# Properties predicted by machine learning for materials that may not exist

formula	space group	theory	directionally averaged lattice thermal conductivity κl at 300 K for a monoisotopic composition (Peierls–Boltzmann equation, r2SCAN) [W m⁻¹ K⁻¹]
Cl₂Nd₂O₇Ta₂	C2/m, No. 12	ML-DFT-r2SCAN	6.8
GeO₄Rb₂Zn	Pc, No. 7	ML-r2SCAN+rVV10	1.06